Machine-learning estimates, not calculations

Q: What does surrogate r2SCAN+rVV10 give for molybdenum dioxide (100) [P4_2/mnm] on palladium disulfide (001) [Pbca] (remark: this method failed a lab check: work of separation)?
A: The work of separation is 0.29 J/m².

Task: estimate the surrogate r2SCAN+rVV10 result for scandium monosulfide (100) [Fm-3m] on Sb2TeSe2(0001) [R3m] (remark: this method failed a lab check: work of separation).
Answer: work of separation 0.57 J/m²

Task: estimate the surrogate r2SCAN+rVV10 result for hafnium trisulfide (001) [P2_1/m] on cuprous oxide (110) [Pn-3m].
Answer: work of separation 1.09 J/m²

Q: What does surrogate r2SCAN+rVV10 give for Mo3Ge(111) [Pm-3n] on rhenium(10-10) [P6_3/mmc]?
A: The work of separation is 4.85 J/m².

Task: estimate the surrogate r2SCAN+rVV10 result for Fm-3m Co2FeAl(110) on P-6m2 TaN(10-11).
Answer: work of separation 4.2 J/m²

Q: What does surrogate r2SCAN+rVV10 give for titanium(0001) [P6_3/mmc] on LaMg2(111) [Fd-3m]?
A: The work of separation is 2.55 J/m².

Q: What does surrogate r2SCAN+rVV10 give for RbDyO2(0001) [R-3m] on zinc telluride (110) [F-43m]?
A: The work of separation is 0.23 J/m².

Task: estimate the surrogate r2SCAN+rVV10 result for YPd3(100) [Pm-3m] on ScRh3(110) [Pm-3m].
Answer: work of separation 3.74 J/m²

Q: What does surrogate r2SCAN+rVV10 give for YIr2(110) [Fd-3m] on BaPd(010) [Cmcm]?
A: The work of separation is 2.26 J/m².

Task: estimate the surrogate r2SCAN+rVV10 result for Im-3m V(111) on I41/amd Sn(110).
Answer: work of separation 3.3 J/m²

Task: estimate the surrogate r2SCAN+rVV10 result for P63/mmc Dy(0001) on Immm Sr2PdO3(001) (remark: this method failed a lab check: work of separation).
Answer: work of separation 1.95 J/m²

Task: estimate the surrogate r2SCAN+rVV10 result for TiAlN2(001) [P4/mmm] [rock salt (100)] on MgAl2C2(0001) [P-3m1] (remark: this method failed a lab check: work of separation).
Answer: work of separation 1.81 J/m²